Estimated by a model fitted to DFT

When P-421c Pd4Se(100) on Pm-3m CoGa(110) is calculated with surrogate r²SCAN+rVV10, the work of separation is 3.38 J/m^2. When the trigonal Ta₂C(0001)/marcasite-type CuSe₂(010) interface is calculated with surrogate r²SCAN+rVV10, the work of separation is 3.62 J/m^2. When the bcc Nb(111)/hexagonal Ta₂GaC(0001) interface is calculated with surrogate r²SCAN+rVV10, the work of separation is 4.31 J/m^2. We ran surrogate r²SCAN+rVV10 on the TaN(101̄0) (P6̄2m)/mullite-type Bi₂Al₄O₉(010) interface (remark: this method failed a lab check: work of separation) and found that its work of separation is 2.11 J/m^2. We ran surrogate r²SCAN+rVV10 on La(111) deposited on ε-TaN-type TaN(112̄0) (remark: this method has passed no lab check, and failed one on pairs that react) and found that its work of separation is 2.84 J/m^2. When Cu₃Au(111) deposited on PbF₂(111) is calculated with surrogate r²SCAN+rVV10 (remark: this method failed a lab check: a work of adhesion's change between two substrates), the work of separation is 0.78 J/m^2. When the hcp Os(101̄0)/α-Pt₂Si(100) interface is calculated with surrogate r²SCAN+rVV10, the work of separation is 4.33 J/m^2. We ran surrogate r²SCAN+rVV10 on Fm-3m Na2S(110) on Cmc21 Ag2GeS3(100) and found that its work of separation is 0.46 J/m^2.